Estimates from a network trained on simulations for known or invented materials (not calculations).

Task: estimate the ML-DFT (r2SCAN) result for CdSe (cadmium(II) selenide) (space group Fm-3m).
Answer: static k value 33.0

Q: What does ML-hybrid DFT (HSE06) give for the (0001) facet of Sr2GdSeO6 (space group R-3) (from the bulk band edges)?
A: The ionisation energy is 3.96 eV.

Task: estimate the ML-DFT (r2SCAN) result for largely disordered Cr3Ti on amorphous ZrO2 with 4.5 O/nm² between them (remark: a learned potential made the glass).
Answer: ideal work of separation with unrelaxed surfaces 3.78 J/m^2

Q: What does ML-r²SCAN+rVV10 give for a-CaOH (atomic ratio Ca:O:H = 44:15:41, mass density 1.941 g cm⁻³) (remark: a learned potential made the glass)?
A: The energy of formation ΔEf is -1.43 eV/atom.